Calculated results with some random noise added

## alpha-alumina, C-Si pair (CO–SiAl)
approximate HSE06 hybrid DFT results
binding energy (positive if they attract) (C_O(+2) + Si_Al(+1) → C_O–Si_Al(+3)): -0.27 eV

## 4H-SiC (P63mc), Be on Si's site next to interstitial O
approximate HSE06 hybrid DFT results
remark: Be_Si–O_i can rearrange into a lower defect
binding energy (positive if they attract) (Be_Si(-1) + O_i(0) → Be_Si–O_i(-1)): 1.71 eV